* wurtz-stannite Ag2CdSiS4, 300 K: ML-r2SCAN+rVV10 median phonon mean free path for heat conduction 26 nm
* tetragonal Y2Pt9Sn (P4/mmm, #123): ML-r²SCAN spectral reflectance R(λ) at 450 nm 60 %
* trigonal BaMgVF6 (P312, #149): ML-r2SCAN+U+rVV10 elastic constant C13 55 GPa
* cubic ordered Ca0.5Sr0.5Co6 (Fm-3m, #225): ML-r²SCAN density of states at the Fermi level 0.8 per eV per atom